SiO2/HfO2 (amorphous, dipole layer: Cs oxide, cation dose: 3.6×10¹⁴/cm²) | ML-r2SCAN meta-GGA (remark: a learned potential made the glass; this method failed a lab check; the HfO2 is largely crystalline) | gate threshold voltage shift -2.185 V
a-SiO2/a-HfO2 (oxide layer: 50% Gd + 50% Ti) | ML-r2SCAN meta-GGA (remark: a learned potential made the glass; this method failed a lab check; the HfO2 is largely crystalline) | gate threshold voltage shift -0.221 V
a-SiO2/a-HfO2 (oxide layer: 50% La + 50% Sr) | ML-r2SCAN meta-GGA (remark: a learned potential made the glass; this method failed a lab check; the HfO2 is largely crystalline) | gate threshold voltage shift -0.957 V
amorphous SiO2/HfO2 with an oxide layer of 75% Zr and 25% W | ML-r2SCAN meta-GGA (remark: a learned potential made the glass; this method failed a lab check; the HfO2 is largely crystalline) | gate threshold voltage shift -0.124 V